Values estimated by a neural network for possibly hypothetical materials:

Compound & Symmetry & System & Method & Remark & Result \\
\hline
tetragonal LiBO₂ & - & iridium replacing lithium & ML-DFT-HSE06 & further charges may be stable & acceptor level (0/1-) below Ec 2.82 eV \\
TaBSe & R-3m & - & ML-r2SCAN+rVV10 & - & ε2^inter(1.25 eV) 14.6 \\
GeSbAs3S8 & Fmm2 & - & ML-r2SCAN+rVV10 & - & vibrational free energy F_vib at T = 200 K 12.8 meV atom⁻¹ \\
Y3ZnCrCo3 & I4/mmm & - & ML-DFT-r2SCAN & - & solar absorptance of an opaque sample 43.4 % \\
Mg₂CoBi & P4/mmm & - & ML-DFT-r2SCAN & - & E_coh with spin-orbit coupling 2.44 eV atom⁻¹ \\
Al₂CTe & P-4m2 & - & ML-DFT-HSE06 & - & double refraction 0.095 \\
RbNa2Mg2F7 & I4/mmm & - & ML-DFT-r2SCAN & - & mn* parallel to the (001) plane 0.55 m_0 \\
RbBiCl4 & C2/c & - & ML-r2SCAN+rVV10 & - & specific heat capacity at constant volume cV (T = 298 K) 0.331 kJ/(kg K) \\